Machine-learning estimates, not calculations

formula, theory, remark, work of separation W_sep [J/m²]
P41212 Ti5Si4(101)/Pm-3n V3Ge(100), ML-r2SCAN+rVV10, -, 3.89
P42/ncm AuI(001) on Pa-3 FeS2(100), ML-r2SCAN+rVV10, -, 0.3
Pnma SRO(010)/P63/mcm Zr5Ge3(10-10), ML-r2SCAN+rVV10, -, 4.83
Fd-3m LaRh2(110) on Ia-3 Dy2O3(110), ML-r2SCAN+rVV10, this method failed a lab check: work of separation, 1.86
P-6m2 zirconium monotelluride (11-20)/Cmcm scandium monogermanide (001), ML-r2SCAN+rVV10, -, 1.45
Pm-3m lanthanum tristannide (100)/P63/mmc CaIn2P2(0001), ML-r2SCAN+rVV10, this method failed a lab check: work of separation, 1.72
P63/mmc Tb(0001) on P63/mmc Os(0001), ML-r2SCAN+rVV10, -, 4.18
P21/m ZrS3(001) on Fd-3m MgRh2O4(110), ML-r2SCAN+rVV10, -, 0.94